Compound  Symmetry  Theory  Result
BaAuAl2  R-3m  ML-DFT-r2SCAN  reflectance at 450 nm 38 %
orthorhombic W5Cr7VNb35  No. 65  ML-DFT-r2SCAN  elastic stiffness constant C33 257 GPa
Cu7S4  Pnma  ML-DFT-r2SCAN  unscreened Drude plasma energy 1.7 eV
orthorhombic TiUN2  No. 62  ML-DFT-r2SCAN  maximum on-site magnetic moment 1.2 μB
monoclinic HfAuNaO3  No. 4  ML-DFT-r2SCAN  AU 2.6
triclinic RuSn3Nb6Ra3O27  No. 1  ML-r2SCAN+rVV10  energy of the lowest non-ferromagnetic order relative to the ferromagnetic state 0 meV per magnetic atom
orthorhombic Ru8IrInCa8O31  No. 71  ML-DFT-r2SCAN  energy of the lowest non-ferromagnetic order relative to the ferromagnetic state -73 meV per magnetic atom
Fm-3m ZrC(100) on P4/mbm V3B2(100)  -  ML-r2SCAN+rVV10  contact potential difference (CPD) 0.3 eV
orthorhombic Ti3Dy2O8Cl2  No. 60  ML-DFT-r2SCAN  mh* (∥ c) 4 mₑ
cubic Mg3Mo  No. 221  ML-DFT-r2SCAN  L* 74
orthorhombic CuGeAs2  No. 31  ML-DFT-r2SCAN  R at the reflectance dip 34 %
Pb2CrTaO6  Fm-3m  ML-GW (G₀W₀@r2SCAN)  predicted SOC-corrected minimum direct gap 2.9 eV